Neither calculated nor measured, every value below is a machine-learned model's estimate of what the named method would find. Some random noise has been added.

The best-site segregation energy that ML-r²SCAN assigns to the F_i defect at the junction of VGe2 and Si(110) (remark: an idealized interface) is -1.1 eV.
ML-r²SCAN puts the best-site segregation energy for the tantalum interstitial where CaGe (CrB type) meets Ge(001) (remark: an idealized interface) at about -1.3 eV.
When the sulfur interstitial in the interfacial region of Zn/SiGe(110) (remark: an idealized interface) is treated with ML-r²SCAN, the interfacial dopant segregation energy is -3.1 eV.
We report the ML-r²SCAN energy of segregation (dopant at the optimal interface site minus dopant in the semiconductor) for one ruthenium atom in an interstitial position where Zr2Si (relaxed from COD 2310931) meets Ge(111) (remark: an idealized interface) as about -3.8 eV.
For magnesium on the Ge sublattice at the interface of In on Ge(001) (remark: an idealized interface), we find the ML-r²SCAN dopant segregation energy (best interface site relative to the semiconductor interior, negative if the interface is preferred) to be about -1.2 eV.
Next is one cobalt atom in an interstitial position at the junction of Au2Ga and Ge(001) (remark: an idealized interface), where ML-r²SCAN puts the interfacial segregation energy at -1.5 eV.
Within ML-r²SCAN, the interfacial dopant segregation energy for interstitial gold sitting between the OsO2 film and the SiGe(001) surface (remark: an idealized interface) comes to about -3.00 eV.
